Predictions of a model fitted to DFT for possibly hypothetical materials:

Crystal  Symmetry  Method  Bulk modulus [GPa]
C8H14ClN3O4S  P21  ML-DFT (r2SCAN)  14.2
TaY₄N₃  P6₃/mmc  ML-DFT (r2SCAN)  127
ScLa₂SbO₇  Imma  ML-DFT (r2SCAN)  167
Mg3Be4P4S  R-3m  ML-r²SCAN+rVV10  89
LaSb3S9  P21/m  ML-DFT (r2SCAN)  26.2
La4ScTe7  Cm  ML-r²SCAN+rVV10  49.6
Tc₃Co₂Eu₃Sb₇  P-3  ML-DFT (r2SCAN)  71
CdTl₂GeS₄  I-42m  ML-r²SCAN+rVV10  35.3
Al₅NbSc₂B₄O₇  C2/m  ML-DFT (r2SCAN)  180
PdNiSi  Pnma  ML-DFT (PBEsol)  208
Cu₇GaSi₄  P2  ML-DFT (r2SCAN)  138
Ni₄HfSb₂  P4₂/mnm  ML-r²SCAN+rVV10  166
La7In4Ga4Au7  Fm-3m  ML-DFT (r2SCAN)  73
Pt₁₀CaBa  Pmmm  ML-DFT (r2SCAN)  175
Zn5Co18Cu10Ni27  P4/mmm  ML-DFT (r2SCAN)  198
Cd₂CuS₄  Fd-3m  ML-DFT (r2SCAN)  75